About these data: all values are estimated by a machine-learned model of the named method and are neither calculated nor measured. Some random noise has been added.

We consider Au on Ge's site next to interstitial Al in zinc-blende SiGe (F-43m, an ordered alloy), for which the ML-HSE binding energy (positive if they attract) (between neutral defects) is 2.1 eV.
The short answer is that the ML-HSE association energy for neutral defects (positive if bound) for Sr on Ge's site next to interstitial Zr in diamond-cubic Ge (Fd-3m) is 2.4 eV.
Note on an extra platinum atom between lattice sites placed at the Au-on-SiGe(001) interface (remark: an idealized interface): best-site segregation energy with ML-r²SCAN is -1.1 eV.
What does ML-r²SCAN give for the relaxed work of separation (impurity left on the energetically preferred surface) of an interface holding an amount of sulfur equivalent to 0.85 ML between Ir(001) and NaF(001) (remark: not checked against measurements)? about 0.16 J/m2.
Question: For a single chromium interstitial at the Pt2Si/Si(110) interface (remark: an idealized interface), what is the interfacial dopant segregation energy in ML-r²SCAN? Answer: -1.6 eV.
At the ML-r²SCAN+rVV10 level, the interfacial work of separation for Ni(111) on AlF3(11-20) with 4.3 atoms/nm² of sulfur between them (remark: this method failed a lab check: a work of adhesion's change between two substrates) is 0.3 J/m2.
Result for Mo(110) on SrO-terminated SrTiO3(001) with hydrogen at a dose of 6.6e14 cm^-2 where the two meet (remark: this method failed a lab check: a work of adhesion's change between two substrates), ML-r²SCAN+rVV10 level, relaxed interfacial work of separation: about 0.8 J/m2.
At the ML-HSE level, the complex binding energy (sum of the two neutral formation energies minus that of the neutral pair) for a defect pair in 1L-MoTe2 with the scandium-on-Te substitution next to the selenium-on-Mo substitution is 2.1 eV.
Turning to Ga_Mg-N_i in MgO (Fm-3m), the ML-HSE complex binding energy (neutral pair from neutral constituents, energy released on pairing) amounts to 4.7 eV.
Using ML-r²SCAN, we find that the relaxed separation work (lower of the values for leaving the impurity on the film or on the substrate) for Au(111) in contact with AlF3(11-20) across an interface containing 1.2e15 chlorine atoms per square centimetre (remark: not checked against measurements) is 0.01 J/m2.
As for a complex of one vacancy and four Sn on adjoining lattice sites in diamond-cubic germanium (#227) with the carbon interstitial attached (remark: all defects neutral), the interstitial-to-cluster binding energy with ML-HSE comes out at about 4.4 eV.
The binding energy of the complex (neutral pair from neutral constituents, isolated defects minus complex) that ML-HSE assigns to Zn_i–Na_i in zinc-blende SiGe (ordered alloy structure) is about 0.78 eV.
For the complex formed by Se on the N site and Re on the Al site in wurtzite aluminum nitride, the complex binding energy (energy released on pairing) for neutral pair from neutral constituents expected from ML-HSE is 0.35 eV.
For the defect in α-germanium made by adding lithium at an interstitial site to a vacancy with four In on neighbouring lattice sites, the attachment energy (one extra neutral interstitial joining a neutral cluster, positive if bound) at the ML-HSE level of theory is about 0.8 eV.
The entry for one bismuth atom in place of a host Si atom at the interface that Si(001) forms with a-Ta0.7La0.3O2.2 (remark: an idealized interface; a learned potential made the glass) records the ML-r²SCAN minimum segregation energy (interface minus semiconductor interior, at the most favourable site) as -0.6 eV.
According to ML-HSE, the complex binding energy for neutral pair from neutral constituents (positive if bound) for Bi replacing Al next to Bi replacing La in rhombohedral perovskite lanthanum aluminum oxide equals 1.5 eV.
For a complex of a fluorine-on-silicon substitution and an yttrium-on-germanium substitution in zinc-blende SiGe (F-43m, no. 216, an ordered alloy), ML-HSE gives the binding energy (positive if they attract) (between neutral defects) as about 4.29 eV.
